Machine-learning estimates, not calculations

compound, case, functional, result
hexagonal GaN, complex of a lanthanum substitutional on gallium and lithium in an interstitial position, ML-HSE, binding energy (positive if they attract) (Fermi level at mid-gap) 0.19 eV
4H-SiC, complex of an oxygen substitutional on carbon and a palladium substitutional on silicon, ML-predicted HSE, binding energy (positive if they attract) (O_C(+2) + Pd_Si(-1) → O_C–Pd_Si(+1)) 2.14 eV